# Properties predicted by machine learning for real and hypothetical materials (not calculations)

ML-hybrid DFT (HSE06) run on Sc5Fe5O12 [P21, #4] finished: estimated band gap Eg = 2.3 eV
ML-hybrid DFT (HSE06) run on RbPrHgSe3 [Cmcm] (remark: 4f levels left out) finished: estimated band gap Eg = 2.1 eV
ML-hybrid DFT (HSE06) run on ordered GdIBr1.75Cl0.25 [C2/m, #12] finished: estimated band gap Eg = 3.9 eV
ML-HSE06+D3 run on (TaO2)8(BrF6)(PF6)7 [Cmmm, #65] finished: estimated band gap Eg = 3.8 eV